Estimates, from a fitted model

# ML-estimated enthalpy of formation [eV per atom]; ML-estimated Young's modulus [GPa]; ML-estimated volume per atom [Å³]; ML-estimated Debye θ [K]; ML-estimated coefficient of thermal conductivity [W m⁻¹ K⁻¹]
EuNi -0.21, 50.0, 23.3, 184, 15
SeCl6 -0.31, 12.3, 27.6, 151, 1.3
RbCrO2 -2.09, 171, 13.10, 461, 3.7
Na2S3 -0.84, 29.9, 22.4, 270, 1.7
Sn3Pt -0.39, 98, 22.5, 221, 18
ScBr3 (R-3) -1.99, 26.7, 30.3, 167, 1.7
CdReO3 (Pnma) -1.49, 188, 11.71, 407, 4.4
Ge3Cl2F18 -1.77, 18.7, 15.02, 198, 1.3